Rough figures, taken from calculations and perturbed at random

At the approximate HSE06 level, F on O's site next to La on Zr's site in monoclinic ZrO2 (P21/c) (remark: the host may rearrange around F_O–La_Zr(+2); the host may rearrange around La_Zr(+1)) shows a binding energy (positive if they attract) (F_O(+1) + La_Zr(+1) → F_O–La_Zr(+2)) of -0.22 eV.

According to approximate HSE06, Sr on Hf's site next to a vacancy of O in HfZrO4 (Pc) (an ordered alloy) has a binding energy (positive if they attract) (Sr_Hf(-2) + v_O(+1) → Sr_Hf–v_O(-1)) of 1.49 eV.